Surrogate-model predictions

4H-carborundum, N-Sn pair (N(i)–Sn(Si)) | ML-DFT-HSE06 (remark: shallow levels aren't counted) | transition level above valence band (+2/+1): 0.13 eV
monoclinic hafnium(IV) oxide, O-Na pair (O(i)–Na(Hf)) | estimated DFT-HSE06 | binding energy (positive if they attract) (Na_Hf(-1) + O_i(+2) → Na_Hf–O_i(+1)): 1.95 eV
alpha-aluminum(III) oxide, Y-Lu pair (Y(Al)–Lu(Al)) | ML-DFT-HSE06 | binding energy (positive if they attract) (Lu_Al(0) + Y_Al(0) + 2 e⁻ → Lu_Al–Y_Al(-2)): 0.4 eV
bromellite (beryllium monoxide), Li-In pair (Li(Be)–In(Be)) | ML-estimated DFT-HSE06 (remark: shallow levels aren't counted) | transition level above valence band (0/-2): 7.86 eV
alpha-quartz silicon(IV) oxide in P3221, K-Al pair (K(Si)–Al(Si)) | ML-predicted DFT-HSE06 | binding energy (positive if they attract) (between neutral defects): 2.23 eV